Within ML-r²SCAN+rVV10, MgLa<sub>2</sub>SrN in No. 123 is found to have a predicted bandgap of 0.00 eV.